Machine-learning estimates, not calculations

- polar orthorhombic HfO2 (space group Pca21), W_Hf substitutional defect next to the W_Hf substitutional defect: ML-estimated HSE06 (remark: shallow levels aren't counted) -6/-8 level relative to the VBM 5.69 eV
- α-Al2O3, Li substituting for Al immediately neighbouring a single Fe atom replacing Al: ML-estimated HSE06 (remark: shallow levels aren't counted) thermodynamic charge transition level (+2/+1) from the valence band 0.36 eV
- bixbyite In2O3, interstitial Cr next to interstitial Fe: ML-predicted HSE06 (remark: shallow levels aren't counted) transition level above valence band (+5/+4) 0.81 eV
- β-Ga2O3, single N interstitial and Y substituting for Ga on neighbouring sites: estimated HSE06 (remark: shallow levels aren't counted) thermodynamic charge transition level (+1/0) from the valence band 2.3 eV